Neural-network predictions for materials that may not exist

Formula & Space group & Theory & Predicted band gap [eV] \\
\hline
cubic Na$_3$NbSe$_4$ & P-43m, #215 & ML-HSE06 & 3.14 \\
monoclinic Mg$_2$V$_3$Cd$_4$SbO$_{16}$ & P2$_1$/c, #14 & ML-HSE06 & 4.32 \\
Zr3NiB3 & Cmcm & ML-HSE06 & 0.00 \\
rhombohedral LuAl$_2$Te$_2$Se$_2$ & R-3m, #166 & ML-HSE06+D3 & 1.49 \\
monoclinic Cs$_3$RhI$_6$ & C2/m, #12 & ML-HSE06 & 2.38 \\
orthorhombic Fr$_2$CdSe$_2$ & Ibam, #72 & ML-HSE06 & 2.51 \\
triclinic Ga$_4$Ge$_4$Te$_9$Se & P-1, #2 & ML-HSE06 & 1.16 \\
trigonal Bi$_5$Pd$_2$Ti$_3$Sb$_5$O$_{30}$ & P312, #149 & ML-HSE06 & 2.62 \\